Estimated by a model fitted to DFT

With surrogate HSE06, we obtain for one Na atom in an interstitial position adjacent to the Al-on-Ti substitution in anatase TiO2 (remark: shallow levels aren't counted) a +1/0 charge-state transition energy above the VBM of 0.68 eV.

With surrogate HSE06, we obtain for a defect pair of the vanadium interstitial and La on the In site in bixbyite In2O3 (remark: shallow levels aren't counted) a charge-state transition level (2+/1+) referenced to the VBM of 2.32 eV.

With estimated HSE06, we obtain for I on O's site next to Y on Al's site in alpha-Al2O3 (remark: shallow levels aren't counted) a transition level above valence band (+1/-1) of 7.3 eV.

Calculations on a N_O substitution beside magnesium substituting for zinc in B4 ZnO with ML-predicted HSE06 (remark: shallow levels aren't counted) yield a location of ε(0/-1) above the valence band edge of 1.56 eV.

Calculations on carbon replacing a silicon atom next to a chromium interstitial in β-Si3N4 (P63/m) with estimated HSE06 (remark: shallow levels aren't counted) yield a ε(0/-1) − E_V of 3.31 eV.

With ML-HSE06, we obtain for substitutional Mn on the Al site as a nearest neighbour of the Y-on-Al substitution in wurtzite AlN (remark: shallow levels aren't counted) a 0/-1 level, VBM-referenced of 2.44 eV.

With surrogate HSE06, we obtain for a complex of molybdenum replacing a gallium atom and a gallium atom at an interstitial site in β-Ga2O3 (remark: shallow levels aren't counted) a +5/+4 charge-state transition energy above the VBM of 1.17 eV.

With estimated HSE06, we obtain for the 1NN complex of one Al atom in place of a host Si atom with Sc substituting for Si in low quartz (SiO2) (remark: shallow levels aren't counted) a position of the 0/-1 level above the VBM of 1.42 eV.